ML estimates for materials that may not exist

## Ag3Ba4Au intermetallic (space group R-3m, rhombohedral)
ML-r2SCAN meta-GGA results
volume: 34 Å³ per atom

## bismuth scandium selenide BiScSe3 (space group R-3c, rhombohedral)
ML-r²SCAN+rVV10 results
volume: 27 Å³ per atom